Estimated by a model fitted to DFT

film of rhombohedral MgPSe3(0001) on cubic Li2Se(111)
functional: surrogate r²SCAN+rVV10
separation work: 0.2 J/m²

film of tetragonal Mo3B2(110) on cubic ZrN(100)
functional: surrogate r²SCAN+rVV10
separation work: 3.1 J/m²

film of cubic C(111) on cubic Cs2TeBr6(111)
functional: surrogate r²SCAN+rVV10
separation work: 0.2 J/m²

Al(111) on B2O3(01−11) (trigonal boria structure)
functional: surrogate r²SCAN+rVV10
remark: this method failed a lab check: a work of adhesion's change between two substrates
ideal work of separation (W_sep): 0.3 J/m²

film of tetragonal NbAs(001) on tetragonal Ba2HfS4(001)
functional: surrogate r²SCAN+rVV10
remark: this method failed a lab check: work of separation
separation work: 1.6 J/m²

film of tetragonal InGaAs2(001) [zincblende (100)] on cubic GaAs(100)
functional: surrogate r²SCAN+rVV10
separation work: 2 J/m²

I-42m Cu2HgGeS4(110) on I-42d AgAlS2(110)
functional: surrogate r²SCAN+rVV10
separation work: 1 J/m²

film of orthorhombic AlGaN2(100) [wurtzite (11-20)] on orthorhombic RbO(011)
functional: surrogate r²SCAN+rVV10
separation work: 0.5 J/m²

film of B3 AlSb(110) on β-SiB3(100)
functional: surrogate r²SCAN+rVV10
separation work: 2.3 J/m²

Rh(001)/ZrN(110) (rock salt type)
functional: surrogate r²SCAN+rVV10
remark: this method has passed no lab check, and failed one on pairs that react
ideal work of separation (W_sep): 4.6 J/m²

film of cubic Ni3Ge(100) on hexagonal CaAgP(10-10)
functional: surrogate r²SCAN+rVV10
remark: this method failed a lab check: work of separation
separation work: 3.4 J/m²

C2/c GdNbO4(010) on P2/c GdTaO4(010)
functional: surrogate r²SCAN+rVV10
separation work: 1.9 J/m²

film of cubic CsBr(110) on monoclinic InTaO4(110)
functional: surrogate r²SCAN+rVV10
separation work: 0.5 J/m²

film of cubic ScPt(110) on tetragonal PdHg(111)
functional: surrogate r²SCAN+rVV10
separation work: 2.7 J/m²

Pm-3m ScPt3(111) on Fm-3m Ir(111)
functional: surrogate r²SCAN+rVV10
separation work: 4.3 J/m²

film of tetragonal HfH2(101) on orthorhombic Na3AgO2(001)
functional: surrogate r²SCAN+rVV10
remark: this method failed a lab check: work of separation
separation work: 0.9 J/m²